ML estimates (not calculations).

With ML-r²SCAN, we obtain for orthorhombic Hf<sub>3</sub>Ga<sub>2</sub>Ge<sub>4</sub>C<sub>3</sub>N<sub>2</sub> in Amm2, No. 38 a density of 8.29 g/cm³. Calculations on monoclinic Au<sub>2</sub>PdInO<sub>6</sub> in P2<sub>1</sub>/c, No. 14 with ML-r²SCAN yield a density of 9.5 g/cm³. With ML-r²SCAN, we obtain for triclinic Sc<sub>15</sub>RhW<sub>16</sub>N<sub>48</sub> in P1, No. 1 a density of 7.56 g/cm³. Calculations on NiTe4 in R-3m with ML-r²SCAN yield a density of 6.99 g/cm³. With ML-HSE06, we obtain for orthorhombic CuMnO<sub>4</sub> in Pnc2, No. 30 a density of 5.38 g/cm³. With ML-r²SCAN, we obtain for monoclinic Ca<sub>2</sub>RuTaP<sub>4</sub> in P2/m, No. 10 a density of 5.32 g/cm³. Calculations on orthorhombic TlGa<sub>3</sub>Sn<sub>6</sub>S<sub>12</sub> in Cmmm, No. 65 with ML-r²SCAN yield a density of 4.51 g/cm³. Calculations on triclinic Cd<sub>8</sub>Al<sub>8</sub>RuGe<sub>7</sub>N<sub>24</sub> in P1, No. 1 with ML-r²SCAN yield a density of 5.87 g/cm³.